Estimated by a model fitted to DFT

Formula	Space group	System	Method	Remark	Result
germanium	-	Te occupying one Ge site and Pt at a site normally held by Ge on neighbouring sites	ML-estimated HSE06	shallow levels aren't counted	+2/+1 level relative to the VBM 0.06 eV
rutile SnO2	-	Te on the O sublattice next to I on the O sublattice	estimated HSE06	-	defect-pair binding energy for I_O(+1) + Te_O(+6) → I_O–Te_O(+7) -1.09 eV
wurtzite AlN	-	Fe_Al-Y_Al complex	ML-HSE06	-	defect-pair binding energy for Fe_Al(-1) + Y_Al(0) → Fe_Al–Y_Al(-1) 0.17 eV
GaSb	-	+2 state of the Ru interstitial, zinc-blende	ML-predicted r2SCAN	-	activation energy for migration 1 eV
HfZrO4	Pc	Ga_Hf-I_O pair, an ordered alloy	surrogate HSE06	-	pair binding energy at total charge 0 1.48 eV
baddeleyite-type HfO2	-	interstitial Cu atom paired with the Ta-on-Hf substitution at nearest-neighbour distance	ML-estimated HSE06	-	fixed-charge binding energy (q = -1) 0.52 eV
HfSiO4	I41/amd	Nb on Si's site next to Zr on Hf's site	ML-estimated HSE06	shallow levels aren't counted	ε(+1/0) above the valence band maximum 4.52 eV
SnO	P4/nmm	Sb interstitial in the +5 charge state, tetragonal	ML-estimated r2SCAN	-	rate-limiting migration barrier 1.61 eV